Machine-learning estimates, not calculations

cubic CdS(110)/cubic PtP$_{2}$(110) interface by estimated r2SCAN+rVV10 => work of separation 1.3 J/m²
hexagonal WN(0001)/rhombohedral Bi$_{4}$Te$_{3}$(10$\bar{1}$4) interface by estimated r2SCAN+rVV10 (remark: this method failed a lab check: work of separation) => work of separation 2.5 J/m²
orthorhombic Ag$_{2}$SO$_{4}$(011)/cubic TiCoSb(110) interface by estimated r2SCAN+rVV10 => work of separation 1.9 J/m²
Tl(0001) in contact with WB(112) by estimated r2SCAN+rVV10 (remark: this method has passed no lab check, and failed one on pairs that react) => work of separation 1.5 J/m²
Pt$_{3}$Sn(111) in contact with PbWO$_{4}$(101) by estimated r2SCAN+rVV10 (remark: this method failed a lab check: a work of adhesion's change between two substrates) => work of separation 0.7 J/m²
bcc V(110)/layered LiNbO$_{2}$(0001) interface by estimated r2SCAN+rVV10 (remark: this method failed a lab check: work of separation) => work of separation 0.9 J/m²
Fm-3m TbTe(100) on Cmcm BaPd(010) by estimated r2SCAN+rVV10 => work of separation 0.7 J/m²
tetragonal Hf$_{5}$Te$_{4}$(100)/bcc V(111) interface by estimated r2SCAN+rVV10 => work of separation 2.5 J/m²
orthorhombic BaSi$_{2}$O$_{5}$(100)/trigonal SrMg$_{2}$As$_{2}$(0001) interface by estimated r2SCAN+rVV10 => work of separation 0.7 J/m²
B2 YAg(110)/fcc Au(111) interface by estimated r2SCAN+rVV10 => work of separation 2.9 J/m²
tetragonal ZnGeP$_{2}$(100)/cubic MgS(100) interface by estimated r2SCAN+rVV10 => work of separation 0.4 J/m²
orthorhombic KCuO$_{2}$(010)/hexagonal SrAgP(10$\bar{1}$2) interface by estimated r2SCAN+rVV10 => work of separation 0.9 J/m²